Estimated by a model fitted to DFT

crystal; space group; case; functional; remark; result
bixbyite In2O3; -; Cd atom occupying an In site next to Lu in place of one In atom; ML-HSE06; -; fixed-charge binding energy for Cd_In(-1) + Lu_In(0) → Cd_In–Lu_In(-1) 0.05 eV
β-Ga2O3; C2/m; substitutional Ti on the Ga site and one C atom in place of a host Ga atom on neighbouring sites; estimated HSE06; shallow levels aren't counted; transition level above valence band (+3/+2) 0.1 eV